{"compound": "Ag5RuO4", "space_group": "C2/m", "method": "ML-r2SCAN", "shear modulus [GPa]": 20.1}
{"compound": "KNaSn2Ge2N6", "space_group": "Cmc21", "system": "neutral nitrogen vacancy defect (v_N), N-rich regime", "method": "ML-r2SCAN", "defect formation energy [eV]": 1.57}
{"compound": "Ni2TiO4", "space_group": "P4322", "system": "oxygen self-interstitial (O_i)", "method": "ML-r2SCAN with HSE06 band edges", "remark": "further charges may be stable", "transition level above valence band (0/-1) [eV]": 2.29}
{"compound": "Ca2GdCu2RuO8", "space_group": "P4/mbm", "method": "ML-r2SCAN", "remark": "without LO-TO splitting", "top optical phonon [cm⁻¹]": 716}